Estimated by a model fitted to DFT

- Pnnm Pd2B(101) on P4/mmm NbIr(100): ML-estimated r2SCAN+rVV10 work of separation 4.25 J/m²
- I4/mmm Tb2O2Te(101) on P-3m1 MgBr2(0001): ML-estimated r2SCAN+rVV10 work of separation 0.39 J/m²
- C2/m CuAl(10-1) on P63/mmc Zn(0001): ML-estimated r2SCAN+rVV10 work of separation 1.82 J/m²
- Fm-3m BaO(100) on R-3m MgB9N(0001): ML-estimated r2SCAN+rVV10 work of separation 0.89 J/m²